ML estimates for known or invented materials (not simulated directly).

At the ML-r²SCAN + SOC level, C6H9Bi3O5 (P-1) shows an E_g (r2SCAN+SOC) of 2.95 eV.

At the ML-r²SCAN + SOC level, Sr3Al2As4 (P2/m) shows an E_g (r2SCAN+SOC) of 1.37 eV.